# Estimates from a network trained on simulations for materials that may not exist

## Y₇Ir₂S₂ (No. 44)
ML-r2SCAN+rVV10 results
cohesive energy (E_coh): 5.9 eV per atom

## Sr6MnAl2Ga2Cu (F-43m)
ML-DFT-r2SCAN results
remark: probably metallic, and in good metals electrons carry most of the heat
minimum lattice thermal conductivity κ_min: 0.48 W/(m·K)